orthorhombic CaPdZn in Imm2 was studied in ML-r2SCAN meta-GGA, where its ħω_p (intraband, unscreened) equals 5.0 eV.

Within ML-r2SCAN meta-GGA, Fe3Co4N5 in C222 is found to have an energy by which FM order is favored over the best competing order of -105 meV per magnetic atom.